These calculated values have been blurred a little, so none is exact

We ran approximate HSE06 on a Mg–P defect pair (Mg_Si–P_Si) in α-quartz silicon dioxide (P3_221) (remark: the host may rearrange around Mg_Si–P_Si(+2); the host may rearrange around Mg_Si–P_Si(+1)) and found that its (+1/+2) level relative to the valence band maximum is 0.27 eV.
When a La–La defect pair (La_Ca–La_Ca) in CaF2 (calcium fluoride) (Fm-3m) is calculated with approximate HSE06 (remark: the host may rearrange around La_Ca–La_Ca(-1)), the (-1/0) level relative to the valence band maximum is 9.19 eV.
When a Be–Ca defect pair (Be_Al–Ca_Al) in wurtzite aluminum nitride is calculated with approximate HSE06, the (-2/-1) level relative to the valence band maximum is 1.96 eV.
We ran approximate HSE06 on a vacancy–H defect pair (V_C–H_i) in 4H-silicon carbide and found that its (-1/0) level relative to the valence band maximum is 2.75 eV.
We ran approximate HSE06 on Si-site Hf (Hf_Si) in beta-silicon nitride (remark: some electrons of Hf_Si(-2) may be the host's own) and found that its (-2/-1) level relative to the valence band maximum is 4.98 eV.
When a lattice vacancy (V_Si) in silicon-I is calculated with approximate HSE06, the (+1/+2) level relative to the valence band maximum is -0.49 eV.
When a Be–Li defect pair (Be_Ga–Li_Ga) in monoclinic gallium(III) oxide is calculated with approximate HSE06 (remark: the host may rearrange around Be_Ga–Li_Ga(+2); the host may rearrange around Be_Ga–Li_Ga(+1)), the (+1/+2) level relative to the valence band maximum is 0.22 eV.
We ran approximate HSE06 on Ca on Al's site next to Ca on Al's site in alpha-Al2O3 (R-3c) and found that its (-1/0) level relative to the valence band maximum is 0.95 eV.